{"formula": "ZnSc6Se5", "sg": "Immm", "xc": "ML-r²SCAN", "stiffness coefficient c13 [GPa]": 52}
{"formula": "Y2Cu2Ga3", "sg": "C2/m", "xc": "ML-r²SCAN", "stiffness coefficient c13 [GPa]": 54}
{"formula": "NiTc2O8", "sg": "P-3m1", "xc": "ML-r²SCAN+U", "stiffness coefficient c13 [GPa]": 13}
{"formula": "LaTbCu6NiO2", "sg": "Amm2", "xc": "ML-r²SCAN", "stiffness coefficient c13 [GPa]": 89}
{"formula": "Ti6Sb5", "sg": "Immm", "xc": "ML-r²SCAN", "stiffness coefficient c13 [GPa]": 53}
{"formula": "Nb7Ag5", "sg": "R3m", "xc": "ML-r²SCAN", "stiffness coefficient c13 [GPa]": 98}
{"formula": "ZrTiNi2Hg2", "sg": "Pm", "xc": "ML-r²SCAN", "stiffness coefficient c13 [GPa]": 97}
{"formula": "Sc2HfZr", "sg": "Pmm2", "xc": "ML-r²SCAN", "stiffness coefficient c13 [GPa]": 46}
{"formula": "NaTlPb2Se4", "sg": "P2/m", "xc": "ML-r²SCAN+rVV10", "stiffness coefficient c13 [GPa]": 36}
{"formula": "TiMnAs", "sg": "P4/nmm", "xc": "ML-r²SCAN", "stiffness coefficient c13 [GPa]": 61}
{"formula": "YSeF", "sg": "P4/nmm", "xc": "ML-r²SCAN", "stiffness coefficient c13 [GPa]": 64}
{"formula": "Ca2VO4", "sg": "I4/mmm", "xc": "ML-r²SCAN+U", "stiffness coefficient c13 [GPa]": 89}
{"formula": "Y3Zr2Sn3", "sg": "Immm", "xc": "ML-r²SCAN", "stiffness coefficient c13 [GPa]": 45}
{"formula": "ScFeRhAu", "sg": "Pmmm", "xc": "ML-r²SCAN", "stiffness coefficient c13 [GPa]": 124}
{"formula": "Fe4Ni4Ir3PtRh3Au", "sg": "Cm", "xc": "ML-r²SCAN", "stiffness coefficient c13 [GPa]": 167}
{"formula": "Sr3CoSi3", "sg": "Cmcm", "xc": "ML-r²SCAN", "stiffness coefficient c13 [GPa]": 30}
{"formula": "Sc5GaSn3", "sg": "C222", "xc": "ML-r²SCAN", "stiffness coefficient c13 [GPa]": 41}
{"formula": "Y3MnN3", "sg": "Cmcm", "xc": "ML-r²SCAN", "stiffness coefficient c13 [GPa]": 71}
{"formula": "LaNiSb2", "sg": "I4/mmm", "xc": "ML-r²SCAN", "stiffness coefficient c13 [GPa]": 49}
{"formula": "PbSb2F12", "sg": "P-1", "xc": "ML-r²SCAN+U+rVV10", "stiffness coefficient c13 [GPa]": 19}
{"formula": "CaZr(AsO4)2", "sg": "C2/m", "xc": "ML-r²SCAN", "stiffness coefficient c13 [GPa]": 30}
{"formula": "Pr3As2P", "sg": "P-3m1", "xc": "ML-r²SCAN", "stiffness coefficient c13 [GPa]": 53}
{"formula": "RbMnSb", "sg": "P-1", "xc": "ML-r²SCAN+rVV10", "stiffness coefficient c13 [GPa]": 11}
{"formula": "SrCr2Br12", "sg": "P-1", "xc": "ML-r²SCAN+rVV10", "stiffness coefficient c13 [GPa]": 12}